Estimated by a model fitted to DFT

Task: estimate the ML-r²SCAN+rVV10 result for tetragonal Mo3B2(100)/α-Ti2Se(100).
Answer: interfacial work of separation 4.12 J/m2

Task: estimate the ML-r²SCAN+rVV10 result for Pmmn Ag3Sn(001) on I4/mmm NbGa3(001).
Answer: interfacial work of separation 1.99 J/m2